HfSi6 (space group No. 71) by ML-DFT-r2SCAN → CIELAB lightness L* 81.1
PdZnO3 (space group No. 62) by ML-DFT-HSE06 → predicted smallest direct gap 1.95 eV